Estimates, from a fitted model

# ML-estimated total thermal conductivity [W/(m K)]; ML-estimated heat of formation [eV/atom]; ML-estimated highest phonon frequency [cm^-1]
Cd0.28Mn0.72Te = 1.92 -0.50 192
EuGaSb2S2O4 = 2.09 -1.79 618
Ca0.6SnCd0.4O3 = 4.03 -2.24 681
Tb0.25SbTl0.75 = 8.1 -0.33 146
KLaZr2O6 = 3.05 -3.58 786
Mg10TcP6O27F3 = 4.40 -2.92 1249
Yb3In5S12 = 1.62 -1.29 352
Ba3Na3GaP4 = 1.32 -0.91 311